1. Fm-3m RbCl(110) on Pnma La2TiO5(001): ML-r²SCAN+rVV10 (remark: this method failed a lab check) work of separation per unit area 0.69 J/m2
2. LaScO3/BaZr0.75Ti0.25O3 on CaZrO3(001): an ML model of a dielectric-dependent hybrid + SOC (remark: this method failed a lab check) conduction band offset (BaZr0.75Ti0.25O3 relative to LaScO3) -2.16 eV
3. FeScO2Se in P2_1/m: ML-r2SCAN (remark: without LO-TO splitting) maximum zone-center phonon frequency (no LO-TO splitting) 606 cm-1
4. tetragonal V3B2(100) on tetragonal SrHBr(001): ML-r²SCAN+rVV10 (remark: this method failed a lab check) work of separation per unit area 0.76 J/m2
5. Bi(0001) on top of Sr-terminated SrHfO3(101): ML-r²SCAN+rVV10 with HSE06 band edges n-SBH 3.53 eV
6. Y3Mg4Sn4 in Immm, (103)-oriented surface: ML-RPBE ΔE_N (RPBE) -0.93 eV
7. TaCo2 in Fd-3m, (100)-oriented surface: ML-r2SCAN surface energy per unit area 2.96 J/m2
8. Sb2Cu6Ti7AsO24 in R-3, V_O^{0} center, O-rich: ML-r2SCAN defect formation energy 3.05 eV
9. MgSe2 in Pa-3, C_Se center: ML-HSE06 (remark: further charges may be stable) (+/0) defect level above the top of the valence band 0.65 eV
10. trigonal Nd2O2S(01-11) on monoclinic V2O5(001), coincidence cell 2: ML-r²SCAN+rVV10 (remark: this method failed a lab check) work of separation per unit area 0.45 J/m2
11. Mg2B24C in P-4n2, H_i center: ML-r²SCAN with HSE06 band edges (remark: further charges may be stable) (+/0) defect level above the top of the valence band 2.46 eV
12. ScPd/F-terminated diamond(110) interface: ML-r²SCAN with HSE06 band edges (remark: this method failed a lab check) n-SBH 0.82 eV
13. Gd3Nb4O3 in Pm: ML-r2SCAN formation energy per atom -1.74 eV per atom
14. In4Si9WN18 in I2_12_12_1, (312)-oriented surface: ML-r2SCAN surface energy per unit area 2.17 J/m2
15. ZrRu/GaN(10-10) interface: ML-r2SCAN interface energy 0.80 J/m2
16. BaInPbH in P3m1: ML-HSE06 estimated VBM–CBM gap 0.43 eV
17. amorphous S43Zn38Ca19 oxide: ML-r²SCAN+rVV10 (remark: a learned potential made the glass) E_form -2.16 eV per atom
18. CsLiCeSe3 in P2_1/m: ML-r²SCAN+rVV10 formation energy per atom -1.70 eV per atom
19. Ag(001) on top of NaTaO3(120): ML-r²SCAN+rVV10 (remark: this method failed a lab check) interface separation energy 0.49 J/m2
20. GeSe2 in P-3m1, (01-12)-oriented surface: ML-r²SCAN+D4 surface energy per unit area 0.19 J/m2
21. monolayer PtSe2 on Sb(0001): ML-r²SCAN+rVV10 Wad (unrelaxed) 0.27 J/m2
22. PbZrO4 in P-1: ML-r2SCAN hole effective mass 3.4 m₀
23. Cs3BSb6Se12 in R-3c, temperature: 300 K: ML-r2SCAN kL (no isotope scattering) 0.292 W/(m K)
24. Y6BiTe5 in C2/m: ML-r²SCAN+rVV10 formation energy per atom -1.51 eV per atom